Estimated by a model fitted to DFT

Q: What does ML-estimated r²SCAN+rVV10 give for indium fluoride (01-12) [R-3c] with a zirconium diboride (11-20) [P6/mmm] overlayer (remark: this method failed a lab check: work of separation)?
A: The interfacial work of separation is 1.76 J m-2.

Task: estimate the ML-estimated r²SCAN+rVV10 result for boron arsenate (100) [I-4] with a lutetium tantalate (11-1) [P2/c] overlayer.
Answer: interfacial work of separation 0.48 J m-2

Q: What does ML-estimated r²SCAN+rVV10 give for Lu2WO6(001) [P2/c] with a cesium(110) [Im-3m] overlayer (remark: this method failed a lab check: work of separation)?
A: The interfacial work of separation is 0.92 J m-2.

Q: What does ML-estimated r²SCAN+rVV10 give for molybdenum monocarbide (11-20) [P-6m2] with a titanium monoselenide (10-10) [P63/mmc] overlayer?
A: The interfacial work of separation is 2.39 J m-2.